Learned estimates of DFT results:

Q: What does ML-r2SCAN, quasi-harmonic to first order give for Ni2GaSi (P-6m2)?
A: The mean linear thermal expansion coefficient at room temperature from r2SCAN is 11.4 ppm/K.